NdPt$_{11}$ [I4$_1$/amd] was studied in ML-r2SCAN, where its formation energy per atom equals -0.35 eV/atom.
InTe$_2$As$_2$O$_8$F [C2/c] was studied in ML-r2SCAN+U, where its formation energy per atom equals -1.44 eV/atom.
Within ML-r2SCANh, CaAgP [P6$_3$/mmc] is found to have a formation energy per atom of -0.88 eV/atom.
Ba$_4$AuSb$_2$ [R$\bar{3}$m] was studied in ML-r2SCAN+rVV10, where its formation energy per atom equals -1.04 eV/atom.